rhombohedral In4N2F(0001) surface in R-3m, #166 | ML-RPBE | RPBE ΔE_ads(*N): 1.91 eV
triclinic K4U3Nb2O14(11-2) surface in P1, #1 | ML-r2SCAN | DFT-r2SCAN adsorption energy of atomic hydrogen: -0.48 eV
tetragonal DyPd7Au4(111) surface in P4/mmm, #123 | ML-RPBE | RPBE ΔE_ads(*H): -0.45 eV
orthorhombic HfWSn(100) surface in Cmce, #64 | an ML model of the study of adsorption in HSE06+D4 (starting from r²SCAN+rVV10's structures) | ΔE_ads of H (HSE06-D4): -0.21 eV
trigonal GePd3Sb4(10-10) surface in P-3m1, #164 | ML-RPBE | RPBE ΔE_ads(*H): 0.15 eV
rhombohedral V3Pd4C2(01-18) surface in R-3m, #166 | an ML model of the study of adsorption in HSE06 (starting from r²SCAN's structures) | O adsorption energy (HSE06): -1.39 eV
orthorhombic ordered Tc2In0.5Al0.5(101) surface in Cmmm, #65 | ML-RPBE | RPBE ΔE_ads(*H): -0.61 eV
cubic Rh13Si3(100) surface in Pm-3m, #221 | ML-BEEF-vdW, on RPBE's structures | adsorption energy ΔE_H calculated with the BEEF-vdW functional: -0.49 eV